Formula	Space group	Case	Theory	Remark	Result
GaZn2AgSe4	I-42m	substitutional Sr impurity at the Ag site (Sr_Ag)	ML-HSE06 hybrid DFT	further charges may be stable	transition level above valence band (+1/0) 1.85 eV
I-4 Ti3Ge(110) on Fd-3m C(110), fit 4	-	-	ML-r²SCAN+rVV10	this method failed a lab check	work of separation 4.96 J/m²